Surrogate-model predictions for real and hypothetical materials:

With ML-r²SCAN+rVV10 with HSE06 band edges, we obtain for barium triselenide (001) [P-421m] contacted by HfRu(111) [Pm-3m] (remark: this method failed a lab check) an electron barrier of 0.52 eV.